{"formula": "Ca2La5Y", "sg": "P4/mmm", "xc": "ML-r²SCAN", "ħω_p [eV]": 2.36}